Predictions of a model fitted to DFT for real and hypothetical materials

[ML-r²SCAN] glassy 34.2La2O3·49.7TiO2·16.1HfO2 (remark: a learned potential made the glass): static relative permittivity = 23.9
[ML-r²SCAN] glassy 63HfO2·24La2O3·13Sc2O3 (remark: a learned potential made the glass): static relative permittivity = 21.7
[ML-r²SCAN] glassy 55La2O3·35.7TeO2·9.3TiO2 (remark: a learned potential made the glass): static relative permittivity = 21.7
[ML-r²SCAN] glassy Sc11As26Se63 (remark: a learned potential made the glass): static relative permittivity = 12.5
[ML-r²SCAN] glassy 71PbO·29Nb2O5 (remark: a learned potential made the glass): static relative permittivity = 23.7
[ML-r²SCAN] glassy 68.6Al2O3·21.9La2O3·9.5ZrO2 (remark: a learned potential made the glass): static relative permittivity = 13.2
[ML-r²SCAN] amorphous Ge11In89 (remark: a learned potential made the glass): static relative permittivity = 24.2
[ML-r²SCAN] glassy Zr0.93La0.07O0.622N0.895 (remark: a learned potential made the glass): static relative permittivity = 30.0
[ML-r²SCAN] glassy Si0.56Al0.37Ca0.07O0.946N0.532 (remark: a learned potential made the glass): static relative permittivity = 7.8
[ML-r²SCAN] amorphous Hf94Co6 oxynitride with 41% N (remark: a learned potential made the glass): static relative permittivity = 24.0
[ML-r²SCAN] glassy 29.1La2O3·28.3Nb2O5·42.5HfO2 (remark: a learned potential made the glass): static relative permittivity = 21.9
[ML-r²SCAN] glassy Si0.64Al0.36O1.324N0.331 (remark: a learned potential made the glass): static relative permittivity = 6.17
[ML-r²SCAN] amorphous As36Ti34Te30 (remark: a learned potential made the glass): static relative permittivity = 23.1
[ML-r²SCAN] glassy 31.8Y2O3·23.3Al2O3·45SiO2 (remark: a learned potential made the glass): static relative permittivity = 10.9
[ML-r²SCAN] amorphous Si63Lu37 oxide (remark: a learned potential made the glass): static relative permittivity = 7.43
[ML-r²SCAN] amorphous Si77Fe23 oxide (remark: a learned potential made the glass): static relative permittivity = 4.77
[ML-r²SCAN] glassy Si0.98B0.02O1.706N0.19 (remark: a learned potential made the glass): static relative permittivity = 4.16
[ML-r²SCAN] glassy Sb52Te21S27 (remark: a learned potential made the glass): static relative permittivity = 36.2
[ML-r²SCAN] amorphous Hf75Mo25 oxynitride with 33% N (remark: a learned potential made the glass): static relative permittivity = 23.1
[ML-r²SCAN] glassy 55In2O3·29B2O3·16K2O (remark: a learned potential made the glass): static relative permittivity = 11.2
[ML-r²SCAN] glassy 30Ta2O5·23.8La2O3·29.2TiO2·16.9GeO2 (remark: a learned potential made the glass): static relative permittivity = 20.2
[ML-r²SCAN] glassy 44.9Y2O3·34.8GeO2·20.3TiO2 (remark: a learned potential made the glass): static relative permittivity = 16.9
[ML-r²SCAN] amorphous Mo73Lu27 oxide (remark: a learned potential made the glass): static relative permittivity = 12.0
[ML-r²SCAN] glassy 75.1ZnO·10.5Al2O3·14.4SnO2 (remark: a learned potential made the glass): static relative permittivity = 12.3
[ML-r²SCAN] glassy (SnO2)0.566(In2O3)0.205(ZnO)0.229 (remark: a learned potential made the glass): static relative permittivity = 15.3
[ML-r²SCAN] glassy 66HfO2·24SiO2·10ZrO2 (remark: a learned potential made the glass): static relative permittivity = 14.7
[ML-r²SCAN] amorphous Hf69Sb31 oxide (remark: a learned potential made the glass): static relative permittivity = 16.9
[ML-r²SCAN] glassy Si29Te26Se45 (remark: a learned potential made the glass): static relative permittivity = 7.5
[ML-r²SCAN] amorphous Ge15Si79S6 (remark: a learned potential made the glass): static relative permittivity = 14.9
[ML-r²SCAN] amorphous Ti37Zr26Si23Ge14 oxide (remark: a learned potential made the glass): static relative permittivity = 14.4
[ML-r²SCAN] amorphous Ti60Nb40 oxide (remark: a learned potential made the glass): static relative permittivity = 28.9
[ML-r²SCAN] glassy 49.6Al2O3·18.5Ta2O5·31.9HfO2 (remark: a learned potential made the glass): static relative permittivity = 12.7